Machine-learning estimates, not calculations

According to ML-predicted r2SCAN+rVV10, LaMg₃ (110) on a TiGa₃ (112) substrate has a work of separation of 2.06 J/m².

At the ML-predicted r2SCAN+rVV10 level, Pt₃Si (110) on a LuNbO₄ (110) substrate (remark: this method failed a lab check: work of separation) shows a work of separation of 1.38 J/m².

According to ML-predicted r2SCAN+rVV10, LaCd (110) on a ZrSe₃ (001) substrate (remark: this method failed a lab check: work of separation) has a work of separation of 2.05 J/m².

At the ML-predicted r2SCAN+rVV10 level, KBrO₃ (112̄0) on a Sb₂Te₃ (0001) substrate shows a work of separation of 0.25 J/m².

According to ML-predicted r2SCAN+rVV10, Fe (111) on a hexagonal CdS (101̄0) substrate (remark: this method failed a lab check: work of separation) has a work of separation of 1.7 J/m².

At the ML-predicted r2SCAN+rVV10 level, Co(0001) on TaN-ended TaN(10−11) (tungsten carbide structure) (remark: this method has passed no lab check, and failed one on pairs that react) shows a work of separation of 3.79 J/m².

At the ML-predicted r2SCAN+rVV10 level, HfSiO₄ (100) on a SrCO₃ (001) substrate shows a work of separation of 0.56 J/m².

At the ML-predicted r2SCAN+rVV10 level, HfMo₂ (100) on an Au (111) substrate shows a work of separation of 3.92 J/m².

At the ML-predicted r2SCAN+rVV10 level, Fm-3m TiC(100) on Fm-3m ThGe(100) shows a work of separation of 2.36 J/m².

According to ML-predicted r2SCAN+rVV10, P41212 TeO2(110) on Cmc21 Rb2Se3(110) has a work of separation of 0.73 J/m².

At the ML-predicted r2SCAN+rVV10 level, Ima2 Ca2Al2O5(010) on Fm-3m HfO2(110) shows a work of separation of 2.18 J/m².

According to ML-predicted r2SCAN+rVV10, Im-3m Ta(110) on P63/mcm Hf5Ge3(10-10) has a work of separation of 4.64 J/m².

According to ML-predicted r2SCAN+rVV10, Fe₃Al (110) on a Ca₂V₂O₇ (001) substrate (remark: this method failed a lab check: work of separation) has a work of separation of 1.76 J/m².

At the ML-predicted r2SCAN+rVV10 level, BiTi₈O₇ (010) on a cubic TaN (100) substrate shows a work of separation of 2.17 J/m².

According to ML-predicted r2SCAN+rVV10, P63/mmc Hf(10-10) on I4/mmm SrO2(001) (remark: this method failed a lab check: work of separation) has a work of separation of 7.93 J/m².

At the ML-predicted r2SCAN+rVV10 level, CaF₂ (110) on an AgInO₂ (011̄2) substrate shows a work of separation of 0.75 J/m².

According to ML-predicted r2SCAN+rVV10, Pt₂Te₃ (0001) on a RuAl (100) substrate has a work of separation of 2.52 J/m².

According to ML-predicted r2SCAN+rVV10, Co₂FeSi (111) on a Ru (0001) substrate has a work of separation of 4.69 J/m².

According to ML-predicted r2SCAN+rVV10, P63/mmc AgAlO2(10-10) on P42/mnm MgH2(110) has a work of separation of 1.42 J/m².

At the ML-predicted r2SCAN+rVV10 level, Ba₂ZrO₄ (001) on an AlGaAs₂ (100) [zincblende (110)] substrate shows a work of separation of 0.83 J/m².

At the ML-predicted r2SCAN+rVV10 level, Mo (110) on a BaF₂ (111) substrate (remark: this method failed a lab check: work of separation) shows a work of separation of 0.67 J/m².

According to ML-predicted r2SCAN+rVV10, NaF (100) on a NdPO₄ (010) substrate has a work of separation of 0.46 J/m².

According to ML-predicted r2SCAN+rVV10, MoO₃ (100) (molybdite type) with a Sb (0001) overlayer (remark: this method failed a lab check: a work of adhesion's change between two substrates) has a work of separation of 0.42 J/m².

At the ML-predicted r2SCAN+rVV10 level, TiRe (110) on a Li₂Se (111) substrate (remark: this method failed a lab check: work of separation) shows a work of separation of 0.86 J/m².